Surrogate-model predictions

## polar orthorhombic HfO2, B on the Hf sublattice as a nearest neighbour of N on the O sublattice
surrogate HSE06 results
binding energy for all-neutral constituents: 2.21 eV